Learned estimates of DFT results for materials that may not exist (not calculations)

- crystalline HfMo on HfO$_2$: ML-r2SCAN (remark: a learned potential made the glass) rigid work of separation 3.69 J/m^2